Rough figures, taken from calculations and perturbed at random

We ran approximate HSE on a vacancy–Cl defect pair (V_O–Cl_O) in monoclinic ZrO2 and found that its Ec − ε(+1/0) is 0.24 eV.

When an In–Ga defect pair (In_Ge–Ga_Ge) in diamond-cubic Ge [Fd-3m] is calculated with approximate HSE, the Ec − ε(-1/-2) is 0.28 eV.

We ran approximate HSE on a Ti–Si defect pair (Ti_Hf–Si_Hf) in tetragonal HfSiO4 [I41/amd] and found that its Ec − ε(-1/-2) is 1.38 eV.